Values estimated by a neural network for known or invented materials (not calculations).

PtSi/AlN (000-1)
functional: ML-r2SCAN with HSE06 band edges
remark: this method failed a lab check
n-type barrier height: 2.26 eV

monoclinic Sc6P3Se2S [C2/m, #12], S and Se on each other's sites, charge: 0
functional: ML-r²SCAN
antisite pair formation energy (nearby sites): -0.06 eV

Ca3AlP3 [Pnma], Ti on Al's site, in the growth that favours it most
functional: ML-r2SCAN with HSE06 band edges
remark: further charges may be stable
midgap formation energy: 0.49 eV

Al (110) (Fm-3m)/InGaP2 (100) (P-4m2) [zincblende (110)]
functional: ML-r2SCAN+rVV10 with HSE06 band edges
remark: this method failed a lab check
n-type barrier height: 0.91 eV